Machine-learning estimates, not calculations

Within ML-estimated HSE06, Be substituting for Si directly beside Mg occupying one C site in 3C-SiC [F-43m] is found to have a defect-pair binding energy for Be_Si(0) + Mg_C(+2) → Be_Si–Mg_C(+2) of 3.53 eV.

S at a Si site next to an extra, interstitial Cu atom in diamond cubic Si [Fd-3m] was studied in estimated HSE06 (remark: shallow levels aren't counted), where its (+1/0) level measured from the valence band maximum equals 0.83 eV.

Within ML-estimated HSE06, the As_Te-N_i complex in zinc-blende CdTe [F-43m] (remark: shallow levels aren't counted) is found to have a +1/0 level relative to the VBM of 0.36 eV.

Within ML-HSE06, the Cr interstitial in charge state +1 in Ga2O3 (β-phase) is found to have a migration enthalpy of 0.4 eV.

Within estimated HSE06, an O vacancy paired with a Cu interstitial in m-HfO2 (remark: shallow levels aren't counted) is found to have a transition level above valence band (0/-1) of 4.93 eV.

A copper interstitial paired with a hydrogen atom at an interstitial site in C [Fd-3m] was studied in surrogate HSE06 (remark: shallow levels aren't counted), where its transition level above valence band (+2/+1) equals 0.15 eV.

Sn replacing Sc next to interstitial vanadium in cubic scandium(III) oxide was studied in ML-hybrid DFT (HSE06) (remark: shallow levels aren't counted), where its transition level above valence band (+2/+1) equals 3.79 eV.

A C_i interstitial beside zirconium on the indium site in zinc-blende InP was studied in ML-predicted HSE06, where its binding energy of the pair in charge state +1 equals 0.46 eV.

In atom at an interstitial site with charge +3 in garnet Y3Al5O12 was studied in ML-predicted r2SCAN, where its long-range migration barrier equals 1.06 eV.

Within surrogate HSE06, W replacing a Zr atom next to a Cr interstitial in baddeleyite (ZrO2) (remark: shallow levels aren't counted) is found to have a transition level above valence band (+1/0) of 3.86 eV.

Within surrogate HSE06, Y in place of one Hf atom next to Zn substituting for Zr in Hf0.5Zr0.5O2 in hafnia's polar orthorhombic form, with Hf and Zr in alternate (001) planes is found to have a binding energy (positive if they attract) (Y_Hf(0) + Zn_Zr(+1) → Y_Hf–Zn_Zr(+1)) of 0.91 eV.

Within ML-predicted r2SCAN, Mn_Ga bound to a nearest-neighbour Ga vacancy carrying total charge +1 in wurtzite GaN is found to have a migration barrier of 2.7 eV.

A nearest-neighbor pair of Cu at an Al site and Be on the Al site in alpha-Al2O3 [R-3c] was studied in estimated HSE06, where its association energy for Be_Al(-1) + Cu_Al(-1) → Be_Al–Cu_Al(-2) equals -0.14 eV.

Within estimated HSE06, the Na_Ga-Mn_i complex in zinc-blende GaAs [F-43m] is found to have a Fermi-level-dependent binding energy at the valence band's top of 1.32 eV.

Ga on S's site next to a vacancy of Mo in bulk 2H-MoS2 was studied in surrogate HSE06, where its pair binding energy for a Fermi level at mid-gap equals 2.72 eV.

Within estimated r2SCAN, Li on N moving with a neighbouring V_N in ZrN (rock-salt) is found to have a kinetic barrier to long-range diffusion of 3.77 eV.